GaP (001) contacted by Y5Si3; ML-r²SCAN; interfacial energy -0.9 J/m^2
ScGa2 on SiGe(110); ML-r²SCAN; interfacial energy 0.6 J/m^2
c-BN (110) contacted by Zr5Pb3; ML-r²SCAN; interfacial energy 2.7 J/m^2
β-Ga2O3 (010) contacted by La; ML-r²SCAN; interfacial energy -5.2 J/m^2
AlP (001) contacted by Rh; ML-r²SCAN; interfacial energy -0.7 J/m^2
GaP (001) contacted by Nb2AlC; ML-r²SCAN; interfacial energy 0.3 J/m^2
Ga2AsP (001) contacted by Ti5Ge3; ML-r²SCAN; interfacial energy 0.3 J/m^2
β-Ga2O3 (-201) contacted by PtGa2; ML-r²SCAN; interfacial energy 1.2 J/m^2